Estimated by a model fitted to DFT

1. P4/mcc NbTe4(111) on P42/mmc PtS(112): ML-estimated r²SCAN+rVV10 (remark: this method failed a lab check: work of separation) ideal work of separation 1.17 J m-2
2. HoMg (100)/ZnO (10-10) interface: ML-estimated r²SCAN+rVV10 (remark: this method failed a lab check: work of separation) ideal work of separation 3.04 J m-2
3. AgScO$_2$ (01-12)/BaTe (100) interface: ML-estimated r²SCAN+rVV10 ideal work of separation 0.65 J m-2
4. Ni (001)/SnO2-terminated BaSnO$_3$ (001) stack: ML-estimated r²SCAN+rVV10 (remark: this method failed a lab check: a work of adhesion's change between two substrates) ideal work of separation 2.27 J m-2
5. Sc$_5$Si$_3$ (0001)/SnTe (111) interface: ML-estimated r²SCAN+rVV10 (remark: this method failed a lab check: work of separation) ideal work of separation 2.09 J m-2
6. TiN (001)/TiAl-terminated Ti$_3$AlN (111) stack: ML-estimated r²SCAN+rVV10 (remark: this method has passed no lab check, and failed one on pairs that react) ideal work of separation 2.71 J m-2
7. BaZrO$_3$ (100)/NaBr (100) interface: ML-estimated r²SCAN+rVV10 ideal work of separation 0.95 J m-2
8. Pnma Co2Si(001) on P63/mmc Ti2GaN(10-10): ML-estimated r²SCAN+rVV10 ideal work of separation 2.23 J m-2
9. YNi$_2$ (111)/CaSb$_2$O$_6$ (11-20) interface: ML-estimated r²SCAN+rVV10 (remark: this method failed a lab check: work of separation) ideal work of separation 4.23 J m-2
10. RbPrSe$_2$ (10-14)/GeSe (100) interface: ML-estimated r²SCAN+rVV10 ideal work of separation 0.47 J m-2
11. NbRuSb (100)/InGaSb$_2$ (112) [zincblende (110)] interface: ML-estimated r²SCAN+rVV10 ideal work of separation 1.45 J m-2
12. Ir$_2$P (100)/Ru (0001) interface: ML-estimated r²SCAN+rVV10 ideal work of separation 5.46 J m-2
13. W$_2$C (010)/SrPd$_5$ (10-10) interface: ML-estimated r²SCAN+rVV10 ideal work of separation 4.23 J m-2
14. Pb(001) on CaSnO3(001) (orthorhombic perovskite structure): ML-estimated r²SCAN+rVV10 (remark: this method failed a lab check: a work of adhesion's change between two substrates) ideal work of separation 0.68 J m-2
15. Ni$_3$B (010)/Ni (111) interface: ML-estimated r²SCAN+rVV10 ideal work of separation 4.88 J m-2
16. SrHg (110)/ScAl$_3$ (111) interface: ML-estimated r²SCAN+rVV10 ideal work of separation 1.59 J m-2
17. monoclinic MoO$_2$ (10-1)/B$_{13}$C$_2$ (0001) interface: ML-estimated r²SCAN+rVV10 ideal work of separation 3.31 J m-2
18. Au (110)/MgAg (111) interface: ML-estimated r²SCAN+rVV10 ideal work of separation 3.06 J m-2
19. Sn (100)/Ag (110) interface: ML-estimated r²SCAN+rVV10 ideal work of separation 1.6 J m-2
20. Bi (0001)/Tc (0001) interface: ML-estimated r²SCAN+rVV10 ideal work of separation 1.45 J m-2
21. NiSi (111)/Ga (001) interface: ML-estimated r²SCAN+rVV10 ideal work of separation 2.48 J m-2
22. Pm-3m YbIn(100) on I4/mmm TiGa3(112): ML-estimated r²SCAN+rVV10 ideal work of separation 2.13 J m-2
23. TiH$_2$ (101)/ScCl$_3$ (0001) interface: ML-estimated r²SCAN+rVV10 (remark: this method failed a lab check: work of separation) ideal work of separation 0.25 J m-2
24. CoAl (110)/YB$_4$ (110) interface: ML-estimated r²SCAN+rVV10 ideal work of separation 3.66 J m-2